Surrogate-model predictions:

a Fm$\bar{3}$m potassium fluoride (100)/Cmcm BaPdS$_{2}$(010) junction was studied in ML-r²SCAN+rVV10 with HSE06 band edges, where its valence offset (film less substrate) equals -4.58 eV.
amorphous Ga$_{7}$Ge$_{13}$Te$_{32}$S$_{48}$ (at.%) was studied in ML-r²SCAN with HSE06's shift (remark: a learned potential made the glass; this method failed a lab check), where its estimated Tauc gap equals 0.96 eV.
Within ML-r²SCAN, ordered VSb$_{1.5}$P$_{0.5}$ in I4/mmm, No. 139 is found to have an estimated band gap of 0.00 eV.
Within ML-r²SCAN with HSE06 band edges, the Sr vacancy in SrCd$_{2}$S$_{3}$ in P4$_{1}$2$_{1}$2, No. 92 (in the growth regime where the defect forms most readily) (remark: further charges may be stable) is found to have a formation energy with Fermi level in mid gap of 1.54 eV.
Co$_{3}$CuNiSnAs$_{3}$ in C2, No. 5 was studied in ML-r²SCAN, where its shear modulus equals 63 GPa.
Within ML-HSE06 with spin–orbit coupling, the AlP$_{0.4375}$As$_{0.5625}$–Al$_{0.75}$Ga$_{0.25}$As$_{0.75}$P$_{0.25}$ heterointerface on GaAs(001) (remark: this method failed a lab check) is found to have an electron barrier from the first layer into the second of 0.22 eV.
In0.5625Ga0.4375As/Al0.375Ga0.625As0.75Sb0.25 on InP(001) was studied in ML-HSE06 with spin–orbit coupling (remark: this method failed a lab check), where its hole barrier from the first layer into the second equals -0.11 eV.
the In$_{0.1875}$Al$_{0.3125}$Ga$_{0.5}$As$_{0.375}$P$_{0.625}$–In$_{0.375}$Al$_{0.5}$Ga$_{0.125}$P heterointerface on In$_{0.75}$Al$_{0.25}$As(001) was studied in ML-HSE06 with spin–orbit coupling (remark: this method failed a lab check), where its hole barrier from the first layer into the second equals 0.27 eV.
Ni2AlC in C2221 was studied in ML-r²SCAN, where its estimated band gap equals 0.00 eV.
Within ML-r²SCAN, Ca5Tl6Ga4F40 in P-3m1 (remark: without LO-TO splitting) is found to have a highest zone-center phonon of 603 cm-1.
Interstitial Cr in CrF3 in R-3c was studied in ML-r²SCAN with HSE06 band edges (remark: further charges may be stable), where its transition level above valence band (+1/0) equals 4.25 eV.
Within ML-r²SCAN+rVV10 with HSE06 band edges, Fm$\bar{3}$m LaMg$_{3}$(110) on an I4$_{1}$/a niobium dioxide (100) substrate (remark: this method failed a lab check) is found to have an electron barrier of 0.37 eV.
Within ML-r²SCAN+rVV10, Te3Ge in C2/m is found to have a shear modulus of 13.7 GPa.
The (010) face of ordered Zr$_{0.2}$Hf$_{0.8}$N in Immm, No. 71 was studied in ML-RPBE, where its adsorption energy of H by RPBE equals -0.48 eV.
bilayer GaNAg3F3 was studied in ML-r²SCAN+rVV10 (remark: this method failed a lab check), where its work of separation equals 0.388 J/m².
A (001) slab of CuSrTe3Y in Pnma, no. 62 (from the bulk band edges) was studied in ML-HSE06, where its ionization potential equals 3.57 eV.
amorphous (ZnO)$_{0.56}$(GeO$_{2}$)$_{0.44}$ was studied in ML-r²SCAN+rVV10 (remark: a learned potential made the glass), where its density equals 4.96 g/cm³.
Within ML-r²SCAN+rVV10, Pm-3m LaZn(110) on Fm-3m Cu(110) (remark: this method failed a lab check) is found to have a work of separation of 2.77 J/m².
Within ML-r²SCAN, Sc7RhSe8 in Cm is found to have a resistivity at 300 K of 122 μΩ cm.
Within ML-HSE06 with spin–orbit coupling, Si0.21875Ge0.78125/Si0.34375Ge0.65625 on Si0.96875Ge0.03125(001) (remark: this method failed a lab check) is found to have a hole barrier from the first layer into the second of 0.13 eV.
Within ML-r²SCAN, amorphous SiO2/HfO2 with an oxide layer of 75% Ce and 25% Zr (remark: a learned potential made the glass; this method failed a lab check; the HfO2 is largely crystalline) is found to have a threshold shift of -0.440 V.
Within ML-r²SCAN+rVV10, Cu$_{3}$S$_{8}$ in R$\bar{3}$, No. 148 is found to have a shear modulus of 33.9 GPa.
Within an ML model of a learned potential, amorphous Ge$_{26}$Se$_{74}$ (at.%) is found to have a density of 3.88 g/cm³.
a Fm$\bar{3}$m rubidium hexachlorotellurate (110)/Fm$\bar{3}$m rubidium hydride (100) junction was studied in ML-r²SCAN+rVV10 with HSE06 band edges, where its valence offset (film less substrate) equals -2.09 eV.